Machine-learning estimates, not calculations

At the ML-predicted HSE06 level, Ta substituting for Hf directly beside an extra Fe atom between lattice sites in monoclinic HfO2 shows a binding energy associated with Ta_Hf(+1) + Fe_i(+1) → Ta_Hf–Fe_i(+2) of -0.17 eV.
According to ML-estimated HSE06, Au occupying one Si site next to substitutional Pt on the Si site in diamond cubic Si (Fd-3m) has a binding energy (positive if they attract) (Au_Si(-1) + Pt_Si(-1) → Au_Si–Pt_Si(-2)) of 1.39 eV.